Approximate values from a learned model for possibly hypothetical materials

When tetragonal LaIrGeN (space group P4/nmm) is calculated with ML-r2SCAN, the light transmittance τ_v of a 10 nm layer is 44.8 %. When hexagonal YPt6Ga4 (space group P-6m2) is calculated with ML-r2SCAN, the light transmittance τ_v of a 10 nm layer is 23.8 %. We ran ML-r2SCAN on TiAu12B4 (space group Im-3) and found that its light transmittance τ_v of a 10 nm layer is 24.2 %. We ran ML-r2SCAN on Ca4Al8In7Cu6Pd2 (space group I4/mmm) and found that its light transmittance τ_v of a 10 nm layer is 21.5 %.